# Properties predicted by machine learning for materials that may not exist (not simulated directly)

We ran ML-r2SCAN+U on Ca3LaV4O12 in Pm and found that its avg. Im ε_inter for λ from 800 to 2500 nm is 3.

We ran ML-DFT (r2SCAN) on CuZr3 in Pm-3n and found that its avg. Im ε_inter for λ from 800 to 2500 nm is 57.

When Mg3NiPd2Zr3 in P-62m is calculated with ML-DFT (r2SCAN), the avg. Im ε_inter for λ from 800 to 2500 nm is 42.

We ran ML-r2SCAN+rVV10 on Y8AsTe3Se3 in R-3m and found that its avg. Im ε_inter for λ from 800 to 2500 nm is 26.

We ran ML-DFT (r2SCAN) on Pd5MgAs in P4/mmm and found that its avg. Im ε_inter for λ from 800 to 2500 nm is 31.

When Pb3In2Ca6ClO7 in Fm-3m is calculated with ML-DFT (r2SCAN), the avg. Im ε_inter for λ from 800 to 2500 nm is 4.

When Ir4PbTe3 in P63/mmc is calculated with ML-DFT (r2SCAN), the avg. Im ε_inter for λ from 800 to 2500 nm is 30.

We ran ML-DFT (r2SCAN) on MoTiTa2ScHf in I4mm and found that its avg. Im ε_inter for λ from 800 to 2500 nm is 46.

We ran ML-DFT (r2SCAN) on Sn2Ag2Sr in C2/m and found that its avg. Im ε_inter for λ from 800 to 2500 nm is 12.

When NiYSr2Ba in P4/mmm is calculated with ML-DFT (r2SCAN), the avg. Im ε_inter for λ from 800 to 2500 nm is 27.

When TaSi3Mo4 in R3 is calculated with ML-DFT (r2SCAN), the avg. Im ε_inter for λ from 800 to 2500 nm is 46.

We ran ML-DFT (r2SCAN) on Lu2Ru2O7 in Fd-3m and found that its avg. Im ε_inter for λ from 800 to 2500 nm is 5.

We ran ML-DFT (r2SCAN) on Ba8Rh5 in Pm-3m and found that its avg. Im ε_inter for λ from 800 to 2500 nm is 18.

We ran ML-DFT (r2SCAN) on MgMo2S in P63/mmc and found that its avg. Im ε_inter for λ from 800 to 2500 nm is 22.

When PtCd2Ti in P4/mmm is calculated with ML-DFT (r2SCAN), the avg. Im ε_inter for λ from 800 to 2500 nm is 35.

When Li4Ta6Sb3Mo12S36 in P63/mmc is calculated with ML-DFT (r2SCAN), the avg. Im ε_inter for λ from 800 to 2500 nm is 4.

We ran ML-DFT (r2SCAN) on Ta7Hf5C8 in R3m and found that its avg. Im ε_inter for λ from 800 to 2500 nm is 31.

When Ga4Pd6La in P-6m2 is calculated with ML-DFT (r2SCAN), the avg. Im ε_inter for λ from 800 to 2500 nm is 41.

When GeIrSe6 in R-3 is calculated with ML-r2SCAN+rVV10, the avg. Im ε_inter for λ from 800 to 2500 nm is 13.

We ran ML-DFT (r2SCAN) on Mn5Co4Pd in P4/mmm and found that its avg. Im ε_inter for λ from 800 to 2500 nm is 29.

When In8Fe4Ba in I4/mmm is calculated with ML-DFT (r2SCAN), the avg. Im ε_inter for λ from 800 to 2500 nm is 42.

When Zr4CuGe4Au in I4/mmm is calculated with ML-DFT (r2SCAN), the avg. Im ε_inter for λ from 800 to 2500 nm is 32.

We ran ML-DFT (r2SCAN) on LiSc3AgBP in Pm-3m and found that its avg. Im ε_inter for λ from 800 to 2500 nm is 21.

We ran ML-DFT (r2SCAN) on Hf5PtZn4 in P4/mmm and found that its avg. Im ε_inter for λ from 800 to 2500 nm is 35.

We ran ML-DFT (r2SCAN) on PdVSrGe2 in I-4m2 and found that its avg. Im ε_inter for λ from 800 to 2500 nm is 17.

When GaPd6 in R-3 is calculated with ML-DFT (r2SCAN), the avg. Im ε_inter for λ from 800 to 2500 nm is 50.

When 6H-TiBaHO2 is calculated with ML-r2SCAN+U, the avg. Im ε_inter for λ from 800 to 2500 nm is 6.

When Pt11Pd15Cr3Nb4Ta in Cm is calculated with ML-DFT (r2SCAN), the avg. Im ε_inter for λ from 800 to 2500 nm is 52.

We ran ML-DFT (r2SCAN) on Sc8PTe3B3 in R-3m and found that its avg. Im ε_inter for λ from 800 to 2500 nm is 15.

We ran ML-DFT (r2SCAN) on ZnTaZr3S6 in Pmm2 and found that its avg. Im ε_inter for λ from 800 to 2500 nm is 10.

We ran ML-DFT (r2SCAN) on PtMgSr2 in Cmcm and found that its avg. Im ε_inter for λ from 800 to 2500 nm is 29.

We ran ML-DFT (r2SCAN) on ZnPtZr4 in P4/mmm and found that its avg. Im ε_inter for λ from 800 to 2500 nm is 41.